In place of calculations or measurements, all entries below give a machine-learned model's estimate of what the named method would yield. Some random noise has been added.

Note that the estimated r2SCAN meta-GGA relaxed film-substrate work of separation for a film of RuAl(110) on W2C(111) with an amount of S equivalent to 0.79 ML at the interface (remark: not checked against measurements) is about 2.1 J/m^2.
Property: binding energy (positive if they attract) (between neutral defects); system: Mo on Ge's site next to W on Ge's site in diamond-cubic Ge (Fd-3m); estimated HSE06 hybrid DFT value: about 1.5 eV.
We consider substitutional C on the O site adjacent to a Sc interstitial defect in rutile TiO2 (P4_2/mnm), for which the estimated HSE06 hybrid DFT binding energy Eb for neutral defects (> 0 is attractive) is about 2.1 eV.
When one P atom in place of a host Si atom at an interface site in the Cd/Si(111) stack (remark: an idealized interface) is treated with estimated r2SCAN meta-GGA, the segregation energy (negative when the best interface site is more stable than a site inside the semiconductor) is -0.8 eV.
Estimated HSE06 hybrid DFT puts the capture energy (drop in energy on adding one neutral interstitial to the neutral cluster) for an interstitial Fe atom trapped by the vacancy-centred SV cluster in diamond-cubic Ge (Fd-3m) at 3.3 eV.
Density functional theory with estimated r2SCAN meta-GGA puts the work of separation (relaxed separated slabs minus the joined interface, per unit area, with the impurity on its preferred side) for the Au(001)-on-LiTaO3(10-10) interface carrying 4.3 atoms/nm² of F (remark: not checked against measurements) at 0.7 J/m^2.
The estimated r2SCAN+rVV10 result for the relaxed work of separation (cost per unit area of detaching the film, with the impurity on the more favourable face) of the In(101)-on-baddeleyite-type ZrO2(001) interface carrying 3.7 F atoms per square nanometre (remark: this method failed a lab check: a work of adhesion's change between two substrates) is 1.2 J/m^2.
Checked the estimated r2SCAN+rVV10 relaxed work of separation (cost per unit area of detaching the film, with the impurity on the more favourable face) for the Al3Sc(111)/C49-type TiSi2(001) interface with Mg impurities at 4.2e14 cm⁻² (remark: this method has passed no lab check, and failed one on pairs that react) and got about 1.55 J/m^2.
For the Hf(0001)/polar orthorhombic hafnia-type ZrO2(210) interface after the addition of an amount of Mg equivalent to 0.58 ML (remark: this method failed a lab check: a work of adhesion's change between two substrates), the estimated r2SCAN+rVV10 relaxed work of separation (cost per unit area of detaching the film, with the impurity on the more favourable face) is 1.89 J/m^2.
The predicted relaxed interfacial work of separation for the interface between Re(0001) and Mo2N(001) containing 0.20 ML of S (remark: not checked against measurements), using estimated r2SCAN meta-GGA, is 2.16 J/m^2.
For a nearest-neighbor Sc_{W}–La_{W} pair in tungstenite (tungsten(IV) sulfide) (P63/mmc), the estimated HSE06 hybrid DFT pairing energy (neutral defects, energy released on pairing) is about 0.3 eV.
Based on estimated HSE06 hybrid DFT, the neutral binding energy (referenced to the two isolated neutral defects, positive if pairing is favoured) for the nearest-neighbour pair of a single Cl adatom and an extra vanadium atom on the monolayer in ML MoTe2 is estimated at 0.8 eV.
For interstitial Zn next to interstitial Zn in diamond cubic Si (Fd-3m), we find the estimated HSE06 hybrid DFT E_b for neutral pair from neutral constituents (energy released on pairing) to be about 1.12 eV.
